* CsCu3Se3 in Pm-3n: ML-r2SCAN+rVV10 SOC-corrected formation energy -0.5 eV/atom
* ScZn6Pd6Au10 in Immm: ML-r2SCAN SOC-corrected formation energy -0.4 eV/atom